Machine-learning estimates, not calculations

Within estimated r²SCAN+rVV10, I41/a CaZnF4(112) on R-3m Bi2Te3(0001) is found to have a work of separation (WoS) of 0.26 J/m^2.
Within estimated r²SCAN+rVV10, Pnna BiTaO4 (010)/R-3c Cr2O3 (01-12) is found to have a work of separation (WoS) of 1.23 J/m^2.
Fm-3m Pt(100) on R-3m RbHoO2(10-11) was studied in estimated r²SCAN+rVV10 (remark: this method failed a lab check: work of separation), where its work of separation (WoS) equals 0.83 J/m^2.
Within estimated r²SCAN+rVV10, Fm-3m Ca (110)/R-3c AlF3 (10-14) (remark: this method failed a lab check: work of separation) is found to have a work of separation (WoS) of 0.95 J/m^2.
Within estimated r²SCAN+rVV10, R-3c NdAlO3 (11-20)/P21/m ZrSe3 (001) is found to have a work of separation (WoS) of 0.52 J/m^2.
Within estimated r²SCAN+rVV10, Fm-3m ZrN (100)/Ibam Ba2ZnSb2 (010) (remark: this method failed a lab check: work of separation) is found to have a work of separation (WoS) of 0.86 J/m^2.
I4/mcm Hf2Ge (101)/P63/mmc Ti2InN (0001) was studied in estimated r²SCAN+rVV10, where its work of separation (WoS) equals 3.71 J/m^2.
Within estimated r²SCAN+rVV10, Cmcm YGe3(001) on I41md NbAs(001) is found to have a work of separation (WoS) of 3.31 J/m^2.